Estimated by a model fitted to DFT

Crystal  Symmetry  System  Theory  Result
4H-SiC  P63mc  interstitial Cl next to interstitial Cu  ML-predicted HSE06 hybrid DFT  association energy for Clᵢ[-] + Cuᵢ[-] -> (Clᵢ-Cuᵢ)[2-] (energy released on pairing) 0.31 eV
polar orthorhombic HfO₂  #29  defect pair of a tungsten substitutional on hafnium and an interstitial chromium atom (W_Hf–Crᵢ)  estimated HSE06 hybrid DFT  association energy for W_Hf[2+] + Crᵢ[2+] -> (W_Hf-Crᵢ)[4+] (energy released on pairing) -0.17 eV